ML-DD-RSH-CAM predicts that Si_Al in defect chalcopyrite Al2ZnTe4 (remark: further charges may be stable) has a transition level above valence band (+1/0) of 1.84 eV.

ML-HSE06 hybrid DFT predicts that Zr on Ba's site in Ba3In2O6 in I4/mmm (remark: further charges may be stable) has a transition level above valence band (+1/0) of 2.25 eV.

ML-HSE06 hybrid DFT gives Ho_Zn in tetragonal ZnTl2SiTe4 in I-42m, tetragonal (remark: further charges may be stable; 4f levels left out) a transition level above valence band (+1/0) of 0.91 eV.

ML-HSE06 hybrid DFT gives As_Be in trigonal Be7Mg5As8 in P3m1, trigonal (remark: further charges may be stable) a transition level above valence band (+1/0) of 0.47 eV.